Estimated by a model fitted to DFT

## 4H-SiC in P63mc, In on C's site next to P on Si's site
ML-HSE06 results
remark: shallow levels aren't counted
E(+2/+1) - E$_{VBM}$: 0.42 eV

## monoclinic HfO2 in P21/c, Re on Hf's site next to interstitial F
estimated HSE06 results
remark: shallow levels aren't counted
E(0/-1) - E$_{VBM}$: 3.92 eV

## 2H-WSe$_2$, (As$_\text{Se}$–V$_\text{W}$) defect complex
estimated HSE06 results
association energy (positive means attraction) for As$_\text{Se}^{-1}$ + V$_\text{W}^{-2}$ -> (As$_\text{Se}$–V$_\text{W}$)$^{-3}$: -0.38 eV

## alpha-Al$_2$O$_3$, (Sc$_\text{Al}$–Te$_\text{O}$) defect complex
estimated HSE06 results
association energy (positive means attraction) for Sc$_\text{Al}^{0}$ + Te$_\text{O}^{0}$ -> (Sc$_\text{Al}$–Te$_\text{O}$)$^{0}$: 0.39 eV

## β-Si$_3$N$_4$ in P6$_3$/m, no. 176, (Se$_\text{N}$–Ti$_\text{Si}$) defect complex
ML-estimated HSE06 results
association energy (positive means attraction) for Se$_\text{N}^{+1}$ + Ti$_\text{Si}^{0}$ -> (Se$_\text{N}$–Ti$_\text{Si}$)$^{+1}$: 0.18 eV

## GaN, (Si$_\text{Ga}$–Cu$_\text{i}$) defect complex
estimated HSE06 results
association energy (positive means attraction) for Si$_\text{Ga}^{+1}$ + Cu$_\text{i}^{+2}$ -> (Si$_\text{Ga}$–Cu$_\text{i}$)$^{+3}$: -1.01 eV

## low quartz (SiO$_2$), (C$_\text{Si}$–Be$_\text{i}$) defect complex
ML-HSE06 results
association energy (positive means attraction) for C$_\text{Si}^{0}$ + Be$_\text{i}^{0}$ -> (C$_\text{Si}$–Be$_\text{i}$)$^{0}$: 2.16 eV

## m-ZrO$_2$, (Cd$_\text{Zr}$–Fe$_\text{Zr}$) defect complex
ML-estimated HSE06 results
remark: shallow levels aren't counted
E(+2/+1) - E$_{VBM}$: 0.25 eV

## Si, (Sn$_\text{Si}$–Fe$_\text{i}$) defect complex
ML-predicted HSE06 results
association energy (positive means attraction) for Sn$_\text{Si}^{0}$ + Fe$_\text{i}^{+1}$ -> (Sn$_\text{Si}$–Fe$_\text{i}$)$^{+1}$: 0.04 eV